# Properties predicted by machine learning

Task: estimate the ML-r2SCAN result for a neutral N vacancy in SnMg$_2$SiN$_4$ in Pc (under nitrogen-rich conditions).
Answer: defect formation energy 3.31 eV

Q: What does ML-r2SCAN give for a neutral N vacancy in Mo$_2$ZrLa$_2$N$_6$ in Cmcm (under nitrogen-rich conditions)?
A: The defect formation energy is 1.98 eV.

Q: What does ML-r2SCAN give for a neutral O vacancy in Sr2AlSbO6 in I4/m (O-rich)?
A: The defect formation energy is 4.41 eV.

Q: What does ML-r2SCAN+rVV10 give for a neutral Se vacancy in Mo$_6$MgBaSe$_8$ in P1 (under selenium-rich conditions)?
A: The defect formation energy is 3.32 eV.

Task: estimate the ML-r2SCAN+rVV10 result for a neutral Pd vacancy in Fr2PdTe2 in Immm (Pd-rich).
Answer: defect formation energy 1.76 eV

Task: estimate the ML-r2SCAN result for a neutral O vacancy in Li2Ca30Zn8O39 in Cmmm (O-rich).
Answer: defect formation energy 5.05 eV

Task: estimate the ML-r2SCAN+rVV10 result for a neutral Se vacancy in La2PuSe5 in Pnma (Se-rich).
Answer: defect formation energy 2.19 eV

Q: What does ML-r2SCAN give for a neutral N vacancy in Sc$_4$BN$_5$ in P1 (under nitrogen-rich conditions)?
A: The defect formation energy is 2.56 eV.

Task: estimate the ML-r2SCAN result for a neutral La vacancy in KLaO$_4$ in C2/m (under lanthanum-rich conditions).
Answer: defect formation energy 12.23 eV

Task: estimate the ML-r2SCAN result for a neutral Te vacancy in Cd$_8$TeS$_7$ in F$\bar{4}$3m (under tellurium-rich conditions).
Answer: defect formation energy 2.25 eV

Task: estimate the ML-r2SCAN result for a neutral Cu vacancy in CsCuHfSe3 in Cmcm (Cu-rich).
Answer: defect formation energy 0.43 eV

Q: What does ML-r2SCAN give for a neutral N vacancy in Ta$_3$GaN$_6$ in C2 (under nitrogen-rich conditions)?
A: The defect formation energy is 2.00 eV.

Task: estimate the ML-r2SCAN result for a neutral Ca vacancy in CaAlOP in Pca21 (Ca-rich).
Answer: defect formation energy 5.84 eV

Task: estimate the ML-r2SCAN result for a neutral vanadium vacancy in Ir$_5$NiV$_6$ in P2/m (under vanadium-rich conditions).
Answer: defect formation energy 2.52 eV

Task: estimate the ML-r2SCAN result for a neutral Zr vacancy in ZrPdSi in Pnma (Zr-rich).
Answer: defect formation energy 4.16 eV

Q: What does ML-r2SCAN give for a neutral Sn vacancy in SnPd$_3$O$_8$ in I$\bar{4}$2m (under tin-rich conditions)?
A: The defect formation energy is 8.22 eV.

Q: What does ML-r2SCAN give for a neutral Sb vacancy in CaSb$_2$O$_4$ in P4$_2$/mbc (under antimony-rich conditions)?
A: The defect formation energy is 5.33 eV.

Task: estimate the ML-r2SCAN result for a neutral O vacancy in KTaWO6 in R3 (O-rich).
Answer: defect formation energy 5.30 eV

Task: estimate the ML-r2SCAN result for a neutral Hf vacancy in Pt$_4$Hf in P4/m (under hafnium-rich conditions).
Answer: defect formation energy 5.45 eV

Task: estimate the ML-r2SCAN result for a neutral Mg vacancy in NiIn$_2$CrMg$_2$Y$_4$C$_3$ in P4/mmm (under magnesium-rich conditions).
Answer: defect formation energy 1.76 eV

Task: estimate the ML-r2SCAN result for a neutral Sr vacancy in Sr5Se4S in Immm (Sr-rich).
Answer: defect formation energy 7.20 eV

Task: estimate the ML-r2SCAN+U result for a neutral O vacancy in TiLuO$_3$ in Cc (under oxygen-rich conditions).
Answer: defect formation energy 6.63 eV

Task: estimate the ML-r2SCAN result for a neutral O vacancy in BaTiO3 in P63/mmc (O-rich).
Answer: defect formation energy 5.10 eV

Q: What does ML-r2SCAN+rVV10 give for a neutral Cu vacancy in WCuAgTe$_4$ in I222 (under copper-rich conditions)?
A: The defect formation energy is 1.07 eV.

Q: What does ML-r2SCAN give for a neutral Co vacancy in Hf6Co7Al16 in Fm-3m (Co-rich)?
A: The defect formation energy is 1.53 eV.

Task: estimate the ML-r2SCAN result for a neutral Rh vacancy in CaLaRh in P3m1 (Rh-rich).
Answer: defect formation energy 1.48 eV

Q: What does ML-r2SCAN give for a neutral Au vacancy in AuTa$_4$C$_3$ in P6$_3$/mmc (under gold-rich conditions)?
A: The defect formation energy is 1.18 eV.

Q: What does ML-PBEsol give for a neutral Ni vacancy in Ni$_3$GeN in Pm$\bar{3}$m (under nickel-rich conditions)?
A: The defect formation energy is -0.20 eV.

Q: What does ML-r2SCAN give for a neutral La vacancy in La$_2$C$_3$N$_6$ in C2/m (under lanthanum-rich conditions)?
A: The defect formation energy is 10.68 eV.

Q: What does ML-r2SCAN give for a neutral N vacancy in ZnCaN in Pmma (under nitrogen-rich conditions)?
A: The defect formation energy is 1.63 eV.

Q: What does ML-r2SCAN give for a neutral Sr vacancy in SrYGaSb2O9 in Pc (Sr-rich)?
A: The defect formation energy is 10.95 eV.

Task: estimate the ML-r2SCAN result for a neutral N vacancy in Zr$_9$Mg$_3$C$_2$N$_{10}$ in Cmmm (under nitrogen-rich conditions).
Answer: defect formation energy 3.59 eV